Machine-learning estimates, not calculations

Ta5Si3(101)/KAgO(101) was studied in ML-estimated r2SCAN+rVV10 (remark: this method failed a lab check: work of separation), where its work of separation (WoS) equals 2 J/m².